# Estimates from a network trained on simulations for materials that may not exist (not calculations)

| Formula | Theory | Remark | Valence band discontinuity ΔE$_v$ (positive if higher in Al$_{0.0625}$Ga$_{0.9375}$N) [eV] |
|---|---|---|---|
| Ga$_{0.9375}$Al$_{0.0625}$N/Al$_{0.625}$In$_{0.375}$N interface, (0001) orientation, at the in-plane lattice constant of AlN | ML-HSE06 + SOC | this method failed a lab check | -0.17 |